Machine-learning estimates, not calculations

zinc-blende GaAs, nearest-neighbour configuration of a vacancy on the Ga sublattice and a single Ca atom replacing Ga | surrogate HSE06 | binding energy for all-neutral constituents 1.02 eV
monoclinic HfO2, substitutional As on the O sublattice next to Sc replacing a Hf atom | ML-predicted HSE06 | binding energy in the neutral charge state 2.5 eV
Si2N2O (Cmc21), nearest-neighbor pair of an extra, interstitial C atom and Ni replacing a Si atom | ML-estimated HSE06 | neutral complex dissociation energy 4.08 eV
monoclinic ZrO2, 1NN complex of a single B atom replacing Zr with interstitial F | ML-predicted HSE06 | Fermi-level-dependent binding energy at mid-gap 0.42 eV
bixbyite In2O3, nearest-neighbor pair of sulfur replacing an oxygen atom and iodine substituting for oxygen | ML-HSE06 | reaction energy gain for I_O(+1) + S_O(+6) → I_O–S_O(+7) -1.35 eV
crystalline InGaZnO4, with Ga and Zn ordered in rows, nearest-neighbor pair of Nb substituting for Ga and substitutional La on the Zn sublattice | ML-predicted HSE06 | fixed-charge binding energy (q = +3) -0.39 eV
hexagonal La2O3, As on the O sublattice with one Ba atom in place of a host La atom as its nearest neighbour | surrogate HSE06 | binding energy (positive if they attract) (As_O(0) + Ba_La(-1) → As_O–Ba_La(-1)) 0.2 eV
β-Si3N4, Ge replacing a Si atom beside an As_Si substitution | surrogate HSE06 | fixed-charge binding energy (q = -1) 0.08 eV
wurtzite GaN, nearest-neighbour pair of a single N vacancy and the Y-on-Ga substitution | ML-HSE06 | binding energy (positive if they attract) (Y_Ga(0) + v_N(+2) → Y_Ga–v_N(+2)) 0.56 eV
4H-SiC, single O atom replacing Si and the Al-on-Si substitution on neighbouring sites | ML-HSE06 | neutral binding energy 1.92 eV
rutile GeO2, one Zn atom in place of a host Ge atom as a nearest neighbour of Zn on the Ge sublattice | estimated HSE06 | binding energy (positive if they attract) (Zn_Ge(0) + Zn_Ge(0) → Zn_Ge–Zn_Ge(0)) 1.16 eV
rutile SnO2, nearest-neighbor pair of a Na interstitial and Zn on the Sn site | ML-estimated HSE06 | binding energy (positive if they attract) (Fermi level at the conduction band's bottom) 1.4 eV